| formula | symmetry | theory | formation energy from the elements [eV atom⁻¹] |
|---|---|---|---|
| monoclinic Zr6GeAs3P2 | C2/m | ML-r2SCAN | -1.34 |